Predictions of a model fitted to DFT for real and hypothetical materials (not simulated directly).

ML-r2SCAN+rVV10 with HSE06 band edges gives a cubic Ag(111)/tetragonal BaSe3(100) Schottky contact (remark: this method failed a lab check) an n-type barrier height of 0.67 eV.
ML-r2SCAN+rVV10 with HSE06 band edges gives Fd-3m ZrMo2(111) on P-3m1 SrZn2P2(0001) (remark: this method failed a lab check) an n-type barrier height of 0.55 eV.
ML-r2SCAN+rVV10 with HSE06 band edges gives a cubic TiIr3(110)/rhombohedral CuAlO2(01-12) Schottky contact (remark: this method failed a lab check) an n-type barrier height of 1.65 eV.
ML-r2SCAN+rVV10 with HSE06 band edges predicts that a cubic PtIn2(111)/cubic BeTe(110) Schottky contact (remark: this method failed a lab check) has an n-type barrier height of 1.55 eV.
ML-r2SCAN+rVV10 with HSE06 band edges predicts that Fm-3m Ca(111) on P4/nmm NaMgAs(001) (remark: this method failed a lab check) has an n-type barrier height of 0.08 eV.
ML-r2SCAN+rVV10 with HSE06 band edges predicts that a tetragonal MoO2(100)/cubic CdS(111)A Schottky contact (remark: this method failed a lab check) has an n-type barrier height of 0.99 eV.
ML-r2SCAN+rVV10 with HSE06 band edges predicts that a hexagonal HfB2(11-20)/orthorhombic KNbO3(100) Schottky contact, fit 2 (remark: this method failed a lab check) has an n-type barrier height of -0.01 eV.
ML-r2SCAN+rVV10 with HSE06 band edges predicts that P-3m1 PtSe2(0001) on P63/mmc MnTe(11-20) (remark: this method failed a lab check) has an n-type barrier height of 0.78 eV.
ML-r2SCAN+rVV10 with HSE06 band edges predicts that R-3m PtCoO2(0001) on R-3c RhF3(0001) (remark: this method failed a lab check) has an n-type barrier height of 1.33 eV.
ML-r2SCAN+rVV10 with HSE06 band edges predicts that a tetragonal Mn3Ga(001)/CaTe(110) (F-43m) Schottky contact (remark: this method failed a lab check) has an n-type barrier height of 1.15 eV.
ML-r2SCAN+rVV10 with HSE06 band edges predicts that a cubic PrHg(100)/cubic Ge(111) Schottky contact (remark: this method failed a lab check; 4f levels left out) has an n-type barrier height of 0.46 eV.
ML-r2SCAN+rVV10 with HSE06 band edges gives a tetragonal IrO2(110)/cubic LiF(100) Schottky contact (remark: this method failed a lab check) an n-type barrier height of 5.58 eV.
ML-r2SCAN+rVV10 with HSE06 band edges gives an orthorhombic Ni3B(001)/cubic RbH(100) Schottky contact (remark: this method failed a lab check) an n-type barrier height of 0.59 eV.
ML-r2SCAN+rVV10 with HSE06 band edges gives P213 CoSi(100) on I-4 Cu2ZnGeTe4(001) (remark: this method failed a lab check) an n-type barrier height of 0.11 eV.
ML-r2SCAN+rVV10 with HSE06 band edges gives a cubic Ir(110)/tetragonal PbF4(001) Schottky contact (remark: this method failed a lab check) an n-type barrier height of 0.00 eV.
ML-r2SCAN+rVV10 with HSE06 band edges gives a hexagonal ZrTe(10-10)/cubic CdTe(110) Schottky contact (remark: this method failed a lab check) an n-type barrier height of 0.48 eV.